Estimates, from a fitted model

For each compound: ML-estimated highest phonon frequency [cm⁻¹]; ML-estimated melting point [K]; ML-estimated formation enthalpy [eV atom⁻¹]
BaSrLu$_6$Si$_8$O$_{27}$ is 1100 1961 -3.51
Tb$_2$HfP$_2$O$_{10}$ is 1100 2012 -3.46
Ta$_3$Ge is 200 2453 -0.24
LaRu$_4$Sn$_{12}$ is 230 1388 -0.29
Rb2Y2H2Hg3Se6 is 890 899 -1.00
O2FeC2 is 1900 977 -0.75
RbBaF$_3$ [I4/mcm] is 300 1290 -3.64
Mg$_5$Pt$_2$ is 310 1227 -0.59